Surrogate-model predictions

{"formula": "Ca(111) on TaN-ended TaN(10−11) (tungsten carbide structure)", "xc": "ML-r²SCAN+rVV10", "remark": "this method has passed no lab check, and failed one on pairs that react", "work of separation [J/m2]": 2.67}
{"formula": "I4/mmm NbPd3(001) on P4/nmm PbClF(001)", "xc": "ML-r²SCAN+rVV10", "remark": "this method failed a lab check: work of separation", "work of separation [J/m2]": 1.4}
{"formula": "orthorhombic AuSn4(110) deposited on cubic ZrN(100)", "xc": "ML-r²SCAN+rVV10", "work of separation [J/m2]": 1.33}
{"formula": "α-Po(100) deposited on hexagonal Zr5Si3(10-10)", "xc": "ML-r²SCAN+rVV10", "work of separation [J/m2]": 2.44}
{"formula": "I4/mmm In(101) on Pnna BiTaO4(010)", "xc": "ML-r²SCAN+rVV10", "remark": "this method failed a lab check: work of separation", "work of separation [J/m2]": 0.71}
{"formula": "cubic HfC(100) deposited on orthorhombic CaSc2O4(001)", "xc": "ML-r²SCAN+rVV10", "remark": "this method failed a lab check: work of separation", "work of separation [J/m2]": 1.71}
{"formula": "Fe(110) on Si2N2O(010) (sinoite structure)", "xc": "ML-r²SCAN+rVV10", "remark": "this method failed its lab check", "work of separation [J/m2]": 2.69}
{"formula": "CaCu5-type ThIr5(10-10) deposited on tetragonal Sr2ZnN2(001)", "xc": "ML-r²SCAN+rVV10", "remark": "this method failed a lab check: work of separation", "work of separation [J/m2]": 1.79}
{"formula": "hexagonal AuSn(0001) deposited on B2 TiRe(110)", "xc": "ML-r²SCAN+rVV10", "work of separation [J/m2]": 3.37}
{"formula": "cubic FeNi3(110) deposited on orthorhombic CoGe2(110)", "xc": "ML-r²SCAN+rVV10", "work of separation [J/m2]": 3.91}
{"formula": "cubic NiMnSb(111) deposited on hexagonal Sc2O2S(0001)", "xc": "ML-r²SCAN+rVV10", "remark": "this method failed a lab check: work of separation", "work of separation [J/m2]": 1.38}
{"formula": "α-Ta(110) deposited on TiSi2(001) (Fddd)", "xc": "ML-r²SCAN+rVV10", "work of separation [J/m2]": 4.84}